A fitted model's guesses for materials that may not exist (not calculations)

With ML-r²SCAN+rVV10, we obtain for a (0 0 1)-oriented Mg2Sc6MnS12 surface [P21, No. 4] (from the bulk band edges) a VBM depth below vacuum of 5.84 eV.

With ML-r²SCAN+rVV10, we obtain for a (1 3 0)-oriented FrCuZrSe3 surface [Cmcm, No. 63] (from the bulk band edges) a VBM depth below vacuum of 3.97 eV.

With ML-r²SCAN+rVV10, we obtain for the (001) surface of CsCa4B2As5 [P-4m2] (from the bulk band edges) a VBM depth below vacuum of 1.72 eV.

With ML-HSE06, we obtain for a (2 0 -1)-oriented MgPTe3 surface [C2/m, No. 12] (from the bulk band edges) a VBM depth below vacuum of 5.67 eV.